beryllium oxide (112̄0) [P6₃mc] covered by indium niobate (110) [P2/c]; ML-r²SCAN+rVV10 (remark: this method failed a lab check); work of separation (WoS) 1.26 J/m²
magnesium fluoride (100) [P4₂/mnm] covered by gold(110) [Fm3̄m]; ML-r²SCAN+rVV10 (remark: this method failed a lab check); work of separation (WoS) 0.36 J/m²
praseodymium(III) oxide (0001) [P3̄m1] covered by indium oxide (110) [Ia3̄]; ML-r²SCAN+rVV10 (remark: this method failed a lab check); work of separation (WoS) 1.78 J/m²
germanium monosulfide (100) [Pnma] covered by aluminum(111) [Fm3̄m]; ML-r²SCAN+rVV10 (remark: this method failed a lab check); work of separation (WoS) 0.58 J/m²
hafnium disulfide (0001) [P3̄m1] covered by samarium oxysulfide (011̄1) [P3̄m1]; ML-r²SCAN+rVV10 (remark: this method failed a lab check); work of separation (WoS) 0.38 J/m²
iron rhodium (111) [Pm3̄m] covered by platinum(111) [Fm3̄m]; ML-r²SCAN+rVV10 (remark: this method failed a lab check); work of separation (WoS) 4.35 J/m²
cadmium selenide (101̄0) [P6₃mc] covered by zirconium tritelluride (001) [P2₁/m]; ML-r²SCAN+rVV10 (remark: this method failed a lab check); work of separation (WoS) 0.29 J/m²
cobalt(111) [Fm3̄m] covered by LaPd₃(111) [Pm3̄m], fit 2; ML-r²SCAN+rVV10 (remark: this method failed a lab check); work of separation (WoS) 3.18 J/m²